Estimated by a model fitted to DFT

Task: estimate the surrogate r²SCAN+rVV10 result for a Sr (10-11) (P63/mmc)/ThOTe (001) (P4/nmm) stack (remark: this method failed a lab check: work of separation).
Answer: work of separation (WoS) 0.99 J/m²